Estimated by a model fitted to DFT

[surrogate r2SCAN+rVV10] Fm-3m ScS(100) on Im-3m Fe(100): separation work = 2.03 J m⁻²
[surrogate r2SCAN+rVV10] Cmcm Nb2B3(010) on C2/c Ta2O5(111) (remark: this method failed a lab check: work of separation): separation work = 2.82 J m⁻²
[surrogate r2SCAN+rVV10] RuAl(110) [Pm-3m] deposited on RbHoSe2(10-14) [R-3m] (remark: this method failed a lab check: work of separation): separation work = 1.29 J m⁻²
[surrogate r2SCAN+rVV10] Fm-3m Pt(100) on Cmcm ZrTe5(010): separation work = 1.77 J m⁻²
[surrogate r2SCAN+rVV10] Ni(111)/Co-terminated CoSi(111) (remark: this method has passed no lab check, and failed one on pairs that react): ideal work of separation (W_sep) = 4.12 J m⁻²
[surrogate r2SCAN+rVV10] Sm(0001) [P63/mmc] deposited on ZnGeP2(101) [I-42d] (remark: this method failed a lab check: work of separation): separation work = 2.38 J m⁻²
[surrogate r2SCAN+rVV10] Hf3Ge2(100) [P4/mbm] deposited on RbTmO2(10-14) [R-3m] (remark: this method failed a lab check: work of separation): separation work = 1.84 J m⁻²
[surrogate r2SCAN+rVV10] I41md TaAs(103) on Immm Sr2PdO3(001) (remark: this method failed a lab check: work of separation): separation work = 0.61 J m⁻²